Formula, Symmetry, System, Functional, Remark, Result
GdCr2SbO6, Pc, -, ML-r2SCAN, -, electron band mass 2.8 m₀
PtAsSe, P213, (100) surface, ML-r2SCAN, -, meta-GGA (r2SCAN) adsorption energy for *H -0.27 eV
potassium cadmium bromide K₄CdBr₆, R3̄c, -, ML-r2SCAN+rVV10, -, electron band mass 0.45 m₀
mercury cadmium calcium telluride Hg₂Cd₂CaTe₅, C2, -, ML-G0W0 with spin-orbit coupling, -, predicted band gap 1.30 eV
interface between GdSi and InAlAs₂ (001), -, -, ML-r2SCAN with HSE06 band edges, this method failed a lab check; 4f levels left out, n-type Schottky barrier height 0.28 eV
gold mercury bismuth sulfide AuHg₂BiS₄, P1̄, -, ML-r2SCAN+rVV10, -, predicted band gap 1.21 eV
Ta-Pt-Fe compound Ta₁₉Pt₃Fe₈, Cm, (111) surface, ML-r2SCAN, -, surface energy 2.77 J m-2
Pnma SrIn2O4(001) on P42/mnm ZnF2(110), -, -, ML-r2SCAN+rVV10, this method failed a lab check, interface separation energy 1.31 J m-2
V₄C₃P, R3̄m, -, ML-r2SCAN, -, bulk modulus K 267 GPa
magnesium mercury sulfide Mg₅HgS₆, C2/m, "S-site vacancy (VS), at the chemical potential limit most favorable to the defect", ML-r2SCAN with HSE06 band edges, further charges may be stable, energy of defect formation with the Fermi level at the gap centre 1.73 eV
zirconium gold iridium silicide Zr₂AuIr₃Si₄, Fmmm, -, ML-r2SCAN, -, predicted band gap 0.00 eV
lithium thorium bismuth telluride Li₄ThBi₂Te, R3̄m, -, ML-r2SCAN, -, mean κ_lat at room temperature with no phonon–isotope scattering (r2SCAN phonon BTE) 2.77 W m-1 K-1
rhodium platinum phosphide RhPtP, F4̄3m, -, ML-r2SCAN, -, formation enthalpy -0.54 eV per atom
Zr₃H₂C₆I₆O₉, Cm, -, ML-r2SCAN+rVV10, -, electron band mass 4.4 m₀
lutetium yttrium oxide Lu₅Y₃O₁₂, I2₁2₁2₁, -, ML-r2SCAN, -, elastic shear modulus 72 GPa
"In₀.₃₁₂₅Al₀.₀₆₂₅Ga₀.₆₂₅P/In₀.₅₆₂₅Al₀.₄₃₇₅As₀.₁₈₇₅P₀.₈₁₂₅ interface, strained to GaAs (110)", -, -, ML-HSE06 with spin–orbit coupling, this method failed a lab check, valence-band edge of In₀.₃₁₂₅Al₀.₀₆₂₅Ga₀.₆₂₅P above that of In₀.₅₆₂₅Al₀.₄₃₇₅As₀.₁₈₇₅P₀.₈₁₂₅ 0.03 eV